ML-r²SCAN+rVV10 predicts that Fe (110) on top of HfGeO₄ (112) (remark: this method failed a lab check) has a work of separation of 2.3 J/m².
ML-r²SCAN+rVV10 with HSE06 band edges gives W (110) on top of PbO (001) an electron barrier of 0.6 eV.
ML-r²SCAN+rVV10 gives a VS₂ contact to ML GaS a unrelaxed work of separation of 0.3 J/m².
ML-r²SCAN+rVV10 with HSE06 band edges predicts that R-3m PdCoO2(01-15) on I-42d AgGaSe2(110) (remark: this method failed a lab check) has an electron barrier of 0.4 eV.
ML-r²SCAN gives amorphous Si73Sc19Al8 oxynitride with 17% N (remark: a learned potential made the glass) a formation energy of -2.7 eV/atom.
ML-r²SCAN gives Cs7KSc8Se16O48 (space group Pnma) a shear modulus of 23 GPa.
ML-HSE06 gives C11H14OS (space group P-1) a predicted band gap of 4.1 eV.
ML-r²SCAN with HSE06's shift predicts that a-Ge₁₅In₆Se₇₉ (remark: a learned potential made the glass; this method failed a lab check) has a predicted Tauc gap of 1.6 eV.
ML-r²SCAN+rVV10 gives PdCl₂ in bilayer form (remark: this method failed a lab check) a work of separation of 0.26 J/m².
ML-r²SCAN gives FeOCl (iron oxychloride) (space group P4/nmm) a static permittivity of 12.
ML-r²SCAN predicts that V₄Ni₂O₉ (131) (space group Cmmm) has a surface energy of 1.3 J/m2.
ML-DD-RSH-CAM predicts that Se on Ga's site in Ga2GeSe (space group I-42d) (remark: further charges may be stable) has a transition level above valence band (+1/0) of 0.2 eV.
ML-r²SCAN+rVV10 gives SnZn₄SbAs₂N (space group Cm) (remark: without LO-TO splitting) a top optical phonon of 518 cm-1.
ML-r²SCAN predicts that PbPtMoO₄ (space group Pm3̄m) has a shear modulus of 64 GPa.
ML-r²SCAN+rVV10 gives V₂LaPO₉ (space group P2₁/c) a shear modulus of 37 GPa.
ML-r²SCAN gives ZrGeTeO₆ (space group P3̄1c) (remark: without LO-TO splitting) a top optical phonon of 717 cm-1.
ML-r²SCAN predicts that YC2 on In2AsP(001) has an interface energy of -0.4 J/m².
ML-r²SCAN+rVV10 gives bilayer ZnP2O4 (remark: this method failed a lab check) a work of separation of 0.32 J/m².
ML-r²SCAN gives the (100) surface of NaCaP3O9 (space group P-1) an ionization energy of 7.7 eV.
ML-HSE06+SOC predicts that the interface of In₀.₁₈₇₅Ga₀.₈₁₂₅As₀.₃₇₅Sb₀.₆₂₅ with InP, (001) orientation, at the in-plane lattice constant of In₀.₃₇₅Ga₀.₆₂₅As (remark: this method failed a lab check) has a hole barrier from the first layer into the second of 1.1 eV.
ML-HSE06 gives Si3GeAs8O28 (space group P3) a static permittivity of 7.
ML-r²SCAN+U gives Co₂Ti₃WAs₆O₂₄ (space group R3) an energy of formation of -1.9 eV/atom.
ML-r²SCAN on a learned potential's paths predicts that cobalt diffusion via vacancies in Pd₆Sn₂Co₉Zn₃ (space group F4̄3m) (path: the easiest) has a migration barrier of 1.2 eV.
ML-HSE06+SOC predicts that the interface of GaAs₀.₅Sb₀.₅ with AlAs₀.₈₇₅P₀.₁₂₅, (001) orientation, at the in-plane lattice constant of InP (remark: this method failed a lab check) has a hole barrier from the first layer into the second of 0.8 eV.